Learned estimates of DFT results (not simulated directly).

ML-r2SCAN+rVV10 gives amorphous In16Se65S19 (remark: a learned potential made the glass) a formation energy of -0.15 eV per atom.
ML-r2SCAN+rVV10 predicts that a-W0.36Ge0.25S0.39 (remark: a learned potential made the glass) has a formation energy of -0.19 eV per atom.
ML-DFT (r2SCAN) predicts that Co0.95Si0.03B0.02 amorphous alloy (remark: a learned potential made the glass) has a formation energy of 0.08 eV per atom.
ML-r2SCAN+rVV10 predicts that a-GeAlOxNy (Ge:Al = 90:10, O:N = 67:33) (remark: a learned potential made the glass) has a formation energy of -1.32 eV per atom.
ML-r2SCAN+rVV10 gives amorphous Sn44Se42Te14 (remark: a learned potential made the glass) a formation energy of -0.24 eV per atom.
ML-r2SCAN+rVV10 gives amorphous Si43N37H20 at 2.355 g/cm³ (remark: a learned potential made the glass) a formation energy of -0.63 eV per atom.
ML-r2SCAN+rVV10 predicts that amorphous Sn80Pb9Al6S5 oxide (remark: a learned potential made the glass) has a formation energy of -1.81 eV per atom.
ML-r2SCAN+rVV10 predicts that amorphous C91B9 at 3.090 g/cm³ (remark: a learned potential made the glass) has a formation energy of 0.57 eV per atom.
ML-r2SCAN+rVV10 gives a-Ge0.24As0.14Sb0.62 (remark: a learned potential made the glass) a formation energy of 0.14 eV per atom.
ML-r2SCAN+rVV10 predicts that a-Hf0.49Al0.19Sc0.2Mg0.12O1.685 (remark: a learned potential made the glass) has a formation energy of -3.59 eV per atom.
ML-r2SCAN+rVV10 predicts that a-Zr0.46Si0.19Nb0.18Ta0.17O2.175 (remark: a learned potential made the glass) has a formation energy of -3.24 eV per atom.
ML-DFT (r2SCAN) predicts that amorphous Fe55Co25Ti10P10 (remark: a learned potential made the glass) has a formation energy of -0.09 eV per atom.